Machine-learning estimates, not calculations

{"formula": "double perovskite Ca3WO6(001)/tetragonal LaOF(100) stack", "xc": "ML-estimated r2SCAN+rVV10", "separation work [J m-2]": 1.11}
{"formula": "SiC(110) (F-43m)/pyrite-type RuTe2(110) stack", "xc": "ML-estimated r2SCAN+rVV10", "separation work [J m-2]": 1.81}
{"formula": "cubic SrZrO3(110)/tetragonal AgAlSe2(101) stack", "xc": "ML-estimated r2SCAN+rVV10", "separation work [J m-2]": 1.13}
{"formula": "rock-salt KF(100)/cubic SrN2O6(100) stack", "xc": "ML-estimated r2SCAN+rVV10", "separation work [J m-2]": 0.22}
{"formula": "Co2Si-structured Ni2Si(101)/Ir(001) interface", "xc": "ML-estimated r2SCAN+rVV10", "remark": "this method has passed no lab check, and failed one on pairs that react", "ideal work of separation (W_sep) [J m-2]": 4.93}
{"formula": "tetragonal Nb4N5(100)/TiSi2(010) (Cmcm) stack", "xc": "ML-estimated r2SCAN+rVV10", "separation work [J m-2]": 3.1}
{"formula": "L12 HfIr3(100)/tetragonal Zr5Te4(110) stack", "xc": "ML-estimated r2SCAN+rVV10", "separation work [J m-2]": 2.79}
{"formula": "hexagonal WB2(0001)/rhombohedral BiI3(0001) stack", "xc": "ML-estimated r2SCAN+rVV10", "remark": "this method failed a lab check: work of separation", "separation work [J m-2]": 0.98}
{"formula": "cubic Fe4N(111)/cubic Pd13Te3(111) stack", "xc": "ML-estimated r2SCAN+rVV10", "separation work [J m-2]": 3.5}
{"formula": "tetragonal MoSi2(001)/cubic ZnS(100) stack", "xc": "ML-estimated r2SCAN+rVV10", "remark": "this method failed a lab check: work of separation", "separation work [J m-2]": 1.04}
{"formula": "cubic PtAl(110)/tetragonal PbTiO3(100) stack", "xc": "ML-estimated r2SCAN+rVV10", "remark": "this method failed a lab check: work of separation", "separation work [J m-2]": 1.86}
{"formula": "Fm-3m CoSi2(110) on I-4 ZnGa2Se4(100)", "xc": "ML-estimated r2SCAN+rVV10", "remark": "this method failed a lab check: work of separation", "separation work [J m-2]": 1.02}
{"formula": "orthorhombic LaGaO3(100)/perovskite CaSnO3(100) stack", "xc": "ML-estimated r2SCAN+rVV10", "separation work [J m-2]": 3.25}
{"formula": "L12 CuAu3(100)/FeB-type ZrGe(110) stack", "xc": "ML-estimated r2SCAN+rVV10", "separation work [J m-2]": 2.66}
{"formula": "antiperovskite Na3OCl(110)/tetragonal HfO2(101) stack", "xc": "ML-estimated r2SCAN+rVV10", "separation work [J m-2]": 0.53}
{"formula": "P6/mmm NbAu2(10-10) on Pmmn CuTe(001)", "xc": "ML-estimated r2SCAN+rVV10", "separation work [J m-2]": 2.11}
{"formula": "B-terminated aluminium diboride-structured TiB2(0001)/Ni(001) interface", "xc": "ML-estimated r2SCAN+rVV10", "remark": "this method has passed no lab check, and failed one on pairs that react", "ideal work of separation (W_sep) [J m-2]": 5.67}
{"formula": "P63/mmc Tc(10-10) on I4/mcm Mo2B(001)", "xc": "ML-estimated r2SCAN+rVV10", "separation work [J m-2]": 5.5}
{"formula": "tetragonal NbP(001)/orthorhombic ZrSi(010) stack", "xc": "ML-estimated r2SCAN+rVV10", "separation work [J m-2]": 3.89}
{"formula": "orthorhombic RuP2(010)/orthorhombic BaI2(001) stack", "xc": "ML-estimated r2SCAN+rVV10", "separation work [J m-2]": 0.5}
{"formula": "fcc Rh(100)/L12 NbIr3(111) stack", "xc": "ML-estimated r2SCAN+rVV10", "separation work [J m-2]": 5.32}
{"formula": "trigonal SiTe2(0001)/orthorhombic PdSi(111) stack", "xc": "ML-estimated r2SCAN+rVV10", "separation work [J m-2]": 1.19}
{"formula": "cubic Ir(111)/monoclinic YNbO4(010) stack", "xc": "ML-estimated r2SCAN+rVV10", "remark": "this method failed a lab check: work of separation", "separation work [J m-2]": 0.89}
{"formula": "hexagonal Pr(0001)/face-centered cubic Ni(100) stack", "xc": "ML-estimated r2SCAN+rVV10", "separation work [J m-2]": 3.4}